ML estimates for known or invented materials (not simulated directly)

Task: estimate the ML model of a learned potential result for a-SiTaOxNy (Si:Ta = 60:40, O:N = 63:37).
Answer: volumetric mass density 4.84 g cm⁻³

Task: estimate the ML model of a learned potential result for a-Ge0.25Si0.12Te0.23Se0.4.
Answer: volumetric mass density 4.27 g cm⁻³

Task: estimate the ML model of a learned potential result for a-Ge0.37Te0.26Se0.37.
Answer: volumetric mass density 4.70 g cm⁻³

Task: estimate the ML model of a learned potential result for a-Al0.49Si0.34Sc0.17O1.67.
Answer: volumetric mass density 2.77 g cm⁻³

Q: What does an ML model of a learned potential give for a-Si0.06Sb0.15S0.79?
A: The volumetric mass density is 2.72 g cm⁻³.

Task: estimate the ML model of a learned potential result for a-Ga0.08Si0.18Se0.74.
Answer: volumetric mass density 3.60 g cm⁻³

Q: What does an ML model of a learned potential give for a-Si0.54La0.3Y0.16O1.77?
A: The volumetric mass density is 4.13 g cm⁻³.

Task: estimate the ML model of a learned potential result for amorphous Ge18Si10As4Se35Te33.
Answer: volumetric mass density 4.39 g cm⁻³